Calculated results with some random noise added

Crystal & Symmetry & Case & Theory & Remark & Result \\
\hline
ferroelectric orthorhombic HfO2 & - & vacancy on the Hf sublattice directly beside a single Ti atom replacing Hf & approximate HSE06 & Ti_Hf–v_Hf(-4) may not be converged; Ti_Hf–v_Hf(-5) may not be converged; Ti_Hf–v_Hf can rearrange into a lower defect & -4/-5 level, VBM-referenced 4.78 eV \\
4H-SiC & P63mc & Al on Si's site next to B on C's site & approximate HSE06 & - & equilibrium binding energy at mid-gap -0.56 eV \\
α-quartz SiO2 & - & nearest-neighbor pair of phosphorus on the silicon site and a P_Si substitution & approximate HSE06 & the host may rearrange around P_Si–P_Si(-2) & binding energy (attraction positive) for P_Si(-1) + P_Si(-1) → P_Si–P_Si(-2) 0.55 eV \\
wurtzite GaN & - & In_Ga-Mn_Ga pair & approximate HSE06 & - & binding energy for In_Ga(0) + Mn_Ga(0) → In_Ga–Mn_Ga(0) -0.02 eV \\